| Formula | Space group | System | Theory | Impurity solution energy relative to its pure element [eV] |
|---|---|---|---|---|
| Re | P63/mmc | dilute Ge solute | ML-r2SCAN | 0.62 |
| Sb | R-3m | dilute Sn solute | ML-r2SCAN+rVV10 | 0.05 |